Estimates, from a fitted model

Columns: ML-estimated enthalpy of formation ΔH_f [eV/atom]; ML-estimated polycrystalline bulk modulus [GPa]
Ce7Mo3: -0.04, 43.0
RbLi6ClO5: -1.72, 47.9
PtBr2: -0.32, 18.6
B3Pt2: -0.07, 267
Be2Zn6Ag2Se9: -0.73, 66
Cs2CeAgCl6: -2.21, 24.7
Sr3N2: -0.70, 61
LiBrO3: -0.74, 30.4
GdRu2IO4: -1.79, 93
AgBi2CoS5: -0.37, 52
PrHg3: -0.48, 61
Yb2Cr6Cd12Ga3: -0.09, 72
Co7Mn: -0.04, 159
MnH4NO4: -0.87, 25.2
Cs3K(MoO4)2: -2.24, 25.3
Zr0.4222Si3.7998N: -0.30, 110
Mg2Nd6Sn3SiS19: -1.63, 67
EuC: -0.28, 52
Gd5Pd3: -0.70, 63
Ce3Y [P63/mmc]: -0.08, 23.4
Cr0.96Cu0.4Re0.04O2: -1.98, 163
Eu2W4O15: -2.62, 86
Sr2Tl: -0.39, 22.8
Ga2SiO5: -2.61, 147
HfSi2O6 [No. 12]: -3.38, 125
SrSi3FeO8: -2.99, 92
NbCu2: -0.03, 170
PdSi4: -0.18, 133
BaF5MoO2Rb: -2.99, 33.1
Ce9Ba38: 0.01, 10.5
CuSb: -0.03, 71